Approximate values from a learned model for real and hypothetical materials (not first-principles results).

U₆Rb₄TeSe₃O₂₈ (P4/nmm, no. 129) / ML-r2SCAN+rVV10 / compression modulus: 59 GPa
Bi₂CoZrSm₃O₁₁ (Imm2, no. 44) / ML-DFT-r2SCAN (remark: without LO-TO splitting) / ω_max(Γ): 696 cm^-1
amorphous Ge₁₄Sb₁₉Se₆₇ / ML-r2SCAN+rVV10 (remark: a learned potential made the glass) / elastic modulus (E): 16 GPa
amorphous Si₀.₆₈Al₀.₃₂O₁.₂₇₁N₀.₃₈ / ML-DFT-r2SCAN (remark: a learned potential made the glass) / static dielectric constant: 6.1
CaScHf3N5 (P63mc) / ML-DFT-r2SCAN / compression modulus: 218 GPa
Ga₃AcTe₆ (P4/ncc, no. 130) / ML-r2SCAN+rVV10 / ΔEf: -0.7 eV per atom
Ra2LaTaO6 (Fm-3m) / ML-DFT-r2SCAN / modulus of rigidity: 61 GPa
InMnYBr₆ (P-31c, no. 163) / ML-DFT-HSE06 / estimated E_gap: 3.6 eV